Rough figures, taken from calculations and perturbed at random

Interstitial Li and Ba on the Hf sublattice side by side in monoclinic HfO2 was studied in approximate HSE06 (remark: the host may rearrange around Ba_Hf–Li_i(+1); the host may rearrange around Ba_Hf(+1); a lower state of Ba_Hf(+1) may be missing), where its binding energy at E_F = the host's own trapped hole's level equals -0.49 eV.